Machine-learning estimates, not calculations

Cmcm Pd3Te2(010) on Fddd TiSi2(111)
functional: ML-r2SCAN+rVV10
work of separation: 2.26 J/m²

R-3m MoB₂ (10-14)/Pnma BaCl₂ (001) junction
functional: ML-r2SCAN+rVV10
remark: this method failed a lab check: work of separation
work of separation: 0.83 J/m²

Fm-3m Co (100)/Pbcn V₂C (111) junction
functional: ML-r2SCAN+rVV10
work of separation: 4.47 J/m²

Cmce KO (110)/C2/c GdNbO₄ (110) junction
functional: ML-r2SCAN+rVV10
work of separation: 1.43 J/m²

R-3c NdAlO₃ (10-14)/Pnma GaO₂H (100) junction
functional: ML-r2SCAN+rVV10
work of separation: 1.6 J/m²

Pm-3m YAg (110)/Cmcm CaAg (010) junction
functional: ML-r2SCAN+rVV10
work of separation: 1.41 J/m²

P6₃/mmc Ti₃AlC₂ (0001)/I4/mcm Hf₂Si (211) junction
functional: ML-r2SCAN+rVV10
work of separation: 4.02 J/m²

Fd-3m LaRh₂ (111)/Pnnm RuAs₂ (010) junction
functional: ML-r2SCAN+rVV10
remark: this method failed a lab check: work of separation
work of separation: 2.5 J/m²

Fm-3m TiN (100)/R-3m NaInS₂ (10-11) junction
functional: ML-r2SCAN+rVV10
remark: this method failed a lab check: work of separation
work of separation: 0.52 J/m²

I4₁md TaP (101)/R-3m PtCoO₂ (11-20) junction
functional: ML-r2SCAN+rVV10
work of separation: 2.83 J/m²

R-3m MgCN2(01-12) on P63mc ZnO(10-10)
functional: ML-r2SCAN+rVV10
work of separation: 1.51 J/m²

I-42d CuAlTe2(001) on P4/nmm TmOI(001)
functional: ML-r2SCAN+rVV10
work of separation: 0.14 J/m²

Fm-3m LaBi (100)/Pnma NiGe (001) junction
functional: ML-r2SCAN+rVV10
work of separation: 1.34 J/m²

P2/c ScTaO₄ (010)/P4₁2₁2 TeO₂ (100) junction
functional: ML-r2SCAN+rVV10
work of separation: 0.66 J/m²

I4/mmm MoSi₂ (001)/P6₃/m Ti₃Se₄ (10-10) junction
functional: ML-r2SCAN+rVV10
work of separation: 1.72 J/m²

Imma BaAg2(011) on Im-3m W(110)
functional: ML-r2SCAN+rVV10
work of separation: 2.09 J/m²

P6₄22 TaSi₂ (0001)/Cmcm ScSi (010) junction
functional: ML-r2SCAN+rVV10
work of separation: 3.22 J/m²

P-31c Ti₃O (0001)/Pmc2₁ AlInN₂ (100) [wurtzite (11-20)] junction
functional: ML-r2SCAN+rVV10
remark: this method failed a lab check: work of separation
work of separation: 3.96 J/m²

Pm-3m LaZn (110)/Fm-3m SrS (100) junction
functional: ML-r2SCAN+rVV10
remark: this method failed a lab check: work of separation
work of separation: 0.83 J/m²

LiYF₄ (101) covered by Cd (0001)
functional: ML-r2SCAN+rVV10
remark: this method failed a lab check: a work of adhesion's change between two substrates
work of separation: 0.29 J/m²

ZnTiO₃ (10−14) covered by Au (111)
functional: ML-r2SCAN+rVV10
remark: this method failed a lab check: a work of adhesion's change between two substrates
work of separation: 0.73 J/m²

Fm-3m LaSb (100)/Cmcm Hf₃AlN (001) junction
functional: ML-r2SCAN+rVV10
work of separation: 1.67 J/m²

Pmmn TaNi₃ (010)/P2₁/c Co₂Al₉ (001) junction
functional: ML-r2SCAN+rVV10
work of separation: 4.73 J/m²

P6/mmm VB2(10-11) on P63/mmc Ta4AlC3(0001)
functional: ML-r2SCAN+rVV10
work of separation: 4.75 J/m²